Approximate values from a learned model for possibly hypothetical materials (not simulated directly).

compound  space group  case  theory  remark  result
Mn18Pd12Ru5Rh5  P4/mmm  -  ML-r2SCAN  -  reflectance at 450 nm 56.0 %
CuAu-I-type MnPt(001) contact on orthorhombic CdP₂(100)  -  -  ML-r2SCAN+rVV10 with HSE06 band edges  this method failed a lab check  Φ_Bp 1.12 eV
rhombohedral Hf₄FeNi₃Ir₂Au₆  No. 146  -  ML-r2SCAN  -  ħω_p,min 2.27 eV
Ti6Si11Sn3Pt6  P4  -  ML-r2SCAN  -  ħω of the lowest plasmon 19.3 eV
trigonal AcCrTeO₆  No. 163  -  ML-r2SCAN+U shifted to the HSE06 gap  -  optical anisotropy Δn in the long-wavelength limit 0.058
monoclinic KBaAsO₄  No. 4  -  ML-r2SCAN  -  largest effective e_31 of a substrate-clamped film 0.233 C m⁻²
monoclinic BaNb(PO₄)₂  No. 12  at 300 kelvin  ML-r2SCAN  -  κ-weighted median phonon relaxation time 1.38 ps
monoclinic LuTaO₄  No. 13  -  ML-r2SCAN  -  estimated E_g^dir (with SOC) 4.85 eV